Estimated by a model fitted to DFT

Sn(100) [I4_1/amd] covered by Co(111) [Fm-3m] / surrogate r2SCAN+rVV10 / separation work: 2.74 J/m²